Output of a DFT surrogate for possibly hypothetical materials (not calculations)

| Compound | Space group | Functional | Interband part of Im ε(ω) at a photon energy of 1.5 eV |
|---|---|---|---|
| PdIn2 | #225 | ML-r²SCAN | 6.5 |
| Hf3Cu2Au3 | #189 | ML-r²SCAN | 21.3 |
| BaSrPd2Rh | Amm2 | ML-r²SCAN | 17.2 |
| Sc4AgB3Rh10 | #194 | ML-r²SCAN | 28.1 |
| NbCu9Sn2 | #123 | ML-r²SCAN | 30.5 |
| Ca9Y2CuRh2 | #8 | ML-r²SCAN | 15.6 |
| Fe6Ga2Bi | #123 | ML-r²SCAN | 27.2 |
| Pd4CuGe2 | #123 | ML-r²SCAN | 15.5 |
| YNi2Zn2 | #139 | ML-r²SCAN | 22.1 |
| Hf5ZrRu6 | #65 | ML-r²SCAN | 24.3 |
| CaNi2Sb2 | I4/m | ML-r²SCAN | 14.1 |
| trinickel phosphide (Ni3P) | #62 | ML-r²SCAN | 24.8 |
| CoIr6Al | I4mm | ML-r²SCAN | 53.9 |
| Ba2AgAu2 | Immm | ML-r²SCAN | 17.1 |
| Ti8Nb2Rh | #12 | ML-r²SCAN | 31.3 |
| Li5InSn | #160 | ML-r2SCAN+rVV10 | 9.9 |
| HfNi2Al4 | #62 | ML-r²SCAN | 20.4 |
| ZnGa2As2 | #127 | ML-r²SCAN | 16.3 |
| Sc4IrCr3 | #47 | ML-r²SCAN | 19.9 |
| Pd4IrCu3 | Pmma | ML-r²SCAN | 36.7 |
| TbFe4Sb12 | #204 | ML-r²SCAN | 24.3 |
| DyMgNi4H7 | #216 | ML-r²SCAN | 9.2 |
| YMg15 | #187 | ML-r²SCAN | 26.3 |
| YPd3Se2 | #164 | ML-r²SCAN | 13.9 |
| V3Co4Ga | P4/mmm | ML-r²SCAN | 24.7 |
| Sc6KSe3S2 | C2/m | ML-r²SCAN | 12.5 |
| Y4Pd2Ni | R-3m | ML-r²SCAN | 14.2 |
| CsPt2Ge2 | #69 | ML-r²SCAN | 11.3 |
| Cu2AgGa | Fm-3m | ML-r²SCAN | 1.26 |
| NaAg2Sb2 | Cmcm | ML-r²SCAN | 12.6 |
| YbPtGa | Pnma | ML-r²SCAN | 20.1 |
| CuYGa2 | #63 | ML-r²SCAN | 23.6 |